Approximate values: calculated results with some random noise added.

Within approximate HSE06, the dopant energy at the interface relative to that in bulk In0.5Ga0.5As for Sb_As or Sb_P at the In0.5Ga0.5As/InP(001) interface (1.43×10¹⁴ per cm²) comes to about 0.0 eV.
As for Cd_Al or Cd_Ga at the AlN/GaN(0001) interface (2.85×10¹⁴ per cm²), the dopant energy at the interface relative to that in bulk AlN with approximate HSE06 comes out at -0.09 eV.
Within the approximate HSE06 approximation, the dopant energy at the interface relative to that in bulk In0.5Al0.5P for substitutional S on the P site at the In0.5Al0.5P/In0.5Ga0.5P(001) interface (1.55×10¹⁴ per cm²) takes the value about 0.0 eV.
In approximate r2SCAN, the dopant energy at the interface relative to that in bulk AlN associated with Sc_Al or Sc_Ga at the AlN/GaN(0001) interface (2.85×10¹⁴ per cm²) is about 0.06 eV.
Property: dopant energy at the interface relative to that in bulk Si0.75Ge0.25; system: an interstitial sodium impurity at the film-substrate interface of Si0.75Ge0.25 on Si(001) (1.69×10¹⁴ per cm²) (remark: the alloy is an ordered stand-in); approximate HSE06 value: about -0.03 eV.
The approximate HSE06 dopant energy at the interface relative to that in bulk In0.5Al0.5As for substitutional Te on the As site at the In0.5Al0.5As/In0.5Ga0.5As(001) interface (1.44×10¹⁴ per cm²) is -0.3 eV.
For Be in place of Ge or Si at the interface of Si0.5Ge0.5 on Si(110) (0.6×10¹⁴ per cm²) (remark: the alloy is an ordered stand-in), the solute segregation energy ΔE_seg referenced to a bulk-like site in Si at the approximate r2SCAN level of theory is about -0.53 eV.
Our approximate r2SCAN estimate of the dopant energy at the interface relative to that in bulk GaAs for substitutional P on the As site at the Al0.25Ga0.75As/GaAs(001) interface (0.78×10¹⁴ per cm²) is about 0.02 eV.
What does approximate HSE06 give for the dopant energy at the interface relative to that in bulk In0.25Ga0.75As of Fe_Ga or Fe_In at the In0.25Ga0.75As/GaAs(001) interface (1.56×10¹⁴ per cm²)? 0.0 eV.
The value we adopt for the approximate HSE06 dopant energy at the interface relative to that in bulk In0.5Ga0.5As of Sn in place of Al, Ga or In at the interface of In0.5Al0.5As on In0.5Ga0.5As(001) (1.44×10¹⁴ per cm²) is 0.1 eV.
Next is substitutional Bi on the N site at the AlN/GaN(0001) interface (0.71×10¹⁴ per cm²), where approximate r2SCAN puts the dopant energy at the interface relative to that in bulk GaN at 0.0 eV.
Evaluating the dopant energy at the interface relative to that in bulk Si0.5Ge0.5 for substitutional Zn on Ge or Si sites at the Si0.5Ge0.5/Ge(001) interface (0.78×10¹⁴ per cm²) (remark: the alloy is an ordered stand-in) with approximate r2SCAN gives about -0.35 eV.
